Surrogate-model predictions

formula & theory & remark & work of separation [J/m²] \\
\hline
cubic Li$_{2}$S(111) deposited on cubic HfO$_{2}$(111) & surrogate r2SCAN+rVV10 & - & 0.4 \\
hexagonal AlB$_{2}$(0001) deposited on rhombohedral TlErS$_{2}$(0001) & surrogate r2SCAN+rVV10 & this method failed a lab check: work of separation & 0.4 \\
tetragonal FePd(101) deposited on cubic NdSe(100) & surrogate r2SCAN+rVV10 & - & 2 \\
orthorhombic CoB(001) deposited on cubic PdCu$_{3}$(100) & surrogate r2SCAN+rVV10 & - & 3.8 \\
antifluorite Ir$_{2}$P(110) deposited on orthorhombic GeSe(100) & surrogate r2SCAN+rVV10 & this method failed a lab check: work of separation & 1.5 \\
γ′-Cu$_{3}$Al(001) deposited on cubic NbO(100) & surrogate r2SCAN+rVV10 & - & 3.2 \\
TiSi$_{2}$(021) [Cmcm] deposited on WC-type MoP(10$\bar{1}$1) & surrogate r2SCAN+rVV10 & - & 3.1 \\
C15 ScNi$_{2}$(111) deposited on zinc-blende AlSb(111)B & surrogate r2SCAN+rVV10 & this method failed a lab check: work of separation & 2.7 \\